ML estimates (not first-principles results):

Task: estimate the ML-r2SCAN result for ULa [No. 25].
Answer: mean interband ε″ (800–2500 nm) 74

Task: estimate the ML-r2SCAN result for ScGa₂PtLa [No. 44].
Answer: mean interband ε″ (800–2500 nm) 33